Machine-learning estimates, not calculations

surrogate r²SCAN+rVV10 predicts that LaRh2(100) on a Nb3Pt(100) substrate has a work of separation of 4.5 J/m². surrogate r²SCAN+rVV10 predicts that Pnma SrNbO3(100) on I-42d CuBSe2(101) (remark: this method failed a lab check: work of separation) has a work of separation of 1.4 J/m². surrogate r²SCAN+rVV10 gives nickel(001) in contact with tungsten disilicide (101) (remark: this method has passed no lab check, and failed one on pairs that react) a work of separation of 4.4 J/m². surrogate r²SCAN+rVV10 predicts that CaAg(010) on a boron arsenide (110) substrate (remark: this method failed a lab check: work of separation) has a work of separation of 1.5 J/m². surrogate r²SCAN+rVV10 gives P-3m1 MgBr2(0001) on F-43m BP(111)B a work of separation of 0.2 J/m². surrogate r²SCAN+rVV10 predicts that TmAu(100) on a sodium bifluoride (01-12) substrate (remark: this method failed a lab check: work of separation) has a work of separation of 0.7 J/m². surrogate r²SCAN+rVV10 predicts that Y2BiO2(001) on a potassium selenide (111) substrate (remark: this method failed a lab check: work of separation) has a work of separation of 0.3 J/m². surrogate r²SCAN+rVV10 predicts that F-43m ZnS(110) on I-42d CaGeN2(001) has a work of separation of 1.3 J/m². surrogate r²SCAN+rVV10 gives lead(111) in contact with rutile-type silica(110) (remark: this method failed a lab check: a work of adhesion's change between two substrates) a work of separation of 0.5 J/m². surrogate r²SCAN+rVV10 gives Pnma NiSi(011) on Pna21 ZnGeN2(100) (remark: this method failed a lab check: work of separation) a work of separation of 3.1 J/m². surrogate r²SCAN+rVV10 gives Nb2B3(111) on an iron rhodium (110) substrate a work of separation of 3.8 J/m². surrogate r²SCAN+rVV10 predicts that PaIr3(100) on a LaCu2(10-10) substrate has a work of separation of 4.3 J/m².